None of the values below was calculated or measured; each is a machine-learned estimate of what the named method would yield. Some random noise has been added.

The entry for the Sb(0001)-on-Nb-ended NbB2(0001) (aluminium diboride structure) interface carrying 1.8 atoms of N per square nanometre (remark: this method has passed no lab check, and failed one on pairs that react) records the estimated r2SCAN+rVV10 work of separation as about 1.8 J/m².
Note on W(110) on Sr-ended cubic perovskite-type SrVO3(001) with an amount of H equivalent to 0.92 ML where the two meet (remark: not checked against measurements): work of separation after relaxation with estimated r2SCAN is 0.1 J/m².
Estimated work of separation (relaxed separated slabs minus the joined interface, per unit area, with the impurity on its preferred side) for an interface holding 6.6e14 atoms/cm² of F between Rh(001) and orthorhombic perovskite-type LaScO3(100) (remark: not checked against measurements) (estimated r2SCAN): about 2.0 J/m².
Here the impurity-modified work of separation for Ta(110) bonded to FeB-type TiB(101) with 5.8e14 atoms/cm² of N in between (remark: this method has passed no lab check, and failed one on pairs that react) is given by estimated r2SCAN+rVV10 as 3.6 J/m².
For a system consisting of Ba(110)/calcium hexaboride-type LaB6(111) with S at an areal density of 2.7 nm^-2 between film and substrate (remark: this method has passed no lab check, and failed one on pairs that react), the estimated r2SCAN+rVV10 relaxed work of adhesion is about 1.21 J/m2.
In this work, the film-substrate work of separation (including relaxation, with the impurity remaining on the surface where it is more stable) for an overlayer of Cu(111) on B-ended CuAl2-type Mo2B(001) with S at 12.3 atoms per nm² at the buried interface (remark: this method has passed no lab check, and failed one on pairs that react) at the estimated r2SCAN+rVV10 level is about 1.63 J/m².
If you need the film-substrate work of separation (including relaxation, with the impurity remaining on the surface where it is more stable) for the Zn(0001)/rhombohedral trifluoride-type AlF3(11-20) boundary decorated with a sheet density of 1.2e15 S atoms per cm² (remark: this method failed a lab check: a work of adhesion's change between two substrates), estimated r2SCAN+rVV10 gives 0.17 J/m2.
Estimated interfacial work of separation (both surfaces relaxed, impurity retained by the one that binds it more strongly) for the Ca(111)/C-ended WC(0001) (tungsten carbide structure) stack with B at 9.5 atoms per nm² between the layers (remark: not checked against measurements) (estimated r2SCAN): about 2.62 J/m2.
We report the estimated r2SCAN+rVV10 interfacial work of separation (both surfaces relaxed, impurity retained by the one that binds it more strongly) for the Sb(0001)/monazite-type LaPO4(010) interface after the addition of 5.4 atoms/nm² of H (remark: this method failed a lab check: a work of adhesion's change between two substrates) as 0.2 J/m2.
Within estimated r2SCAN, the film-substrate work of separation (including relaxation, with the impurity remaining on the surface where it is more stable) for an overlayer of Au(111) on CoSi(110) (FeSi structure) with 1.2e15 atoms/cm² of O at the buried interface (remark: not checked against measurements) comes to 0.01 J/m2.
The value we adopt for the estimated r2SCAN relaxed work of adhesion of Au(001) bonded to rutile-type ZnF2(110) with Mg at a dose of 3.9e14 cm^-2 in between (remark: not checked against measurements) is 0.9 J/m2.
In the case of the Fe(110)/ZnF2(110) (rutile structure) stack with 1/4 ML of Cl between the layers (remark: this method failed a lab check: a work of adhesion's change between two substrates), the relaxed separation work (lower of the values for leaving the impurity on the film or on the substrate) from estimated r2SCAN+rVV10 is 0.5 J/m².
The short answer is that the estimated r2SCAN+rVV10 impurity-modified work of separation for the Nb(110)/SrO-ended cubic perovskite-type SrTiO3(001) stack with a sheet density of 1.1e15 B atoms per cm² between the layers (remark: this method failed a lab check: a work of adhesion's change between two substrates) is 1.7 J/m².
Question: For Si-ended FeSi-type CoSi(111) covered first with 1.0e15 atoms/cm² of B and then with W(110) (remark: not checked against measurements), what is the interfacial work of separation (both surfaces relaxed, impurity retained by the one that binds it more strongly) in estimated r2SCAN? Answer: 3.8 J/m².
Estimated r2SCAN | the Cu(001)/pseudobrookite-type Ta3N5(110) stack with 8.9 atoms of C per square nanometre between the layers (remark: not checked against measurements) | relaxed work of separation (cost per unit area of detaching the film, with the impurity on the more favourable face) | 0.39 J/m2
